ordered Ga0.5Al0.5As0.5P0.5 (space group R3m) | ML-r2SCAN | estimated band gap: 1.64 eV
Se2Si2Sn5Te5 (space group Ia-3) | ML-HSE06 | estimated band gap: 0.84 eV
Ag2CdGeSTe3 (100) surface (space group Cm) | ML-RPBE | adsorption energy of C by RPBE: 4.60 eV
VNi2Ga on AlSb(110) | ML-r2SCAN | interface energy: 0.59 J/m²
Co2AgAl (space group Fm-3m), (110) surface | ML-RPBE | adsorption energy of CO by RPBE: -1.60 eV
CsScS2 (space group R-3m) | ML-r2SCAN | estimated band gap: 1.97 eV
Tl2AgSrCl5 (space group Cmc21) | ML-r2SCAN+rVV10 | hole mass: 2.32 m_e
ordered Mg0.5Hg0.25Cd0.25S (space group I-42m), interchange of one Hg atom and one Cd atom, charge: 0 | ML-r2SCAN+rVV10 | energy to exchange two nearby atoms: 0.02 eV